{"formula": "Ca2Pd2Au", "sg": "P4/mbm", "xc": "ML-r²SCAN", "σ_abs/V for a small spherical nanoparticle in water at λ = 400–700 nm [μm²/μm³]": 23.2}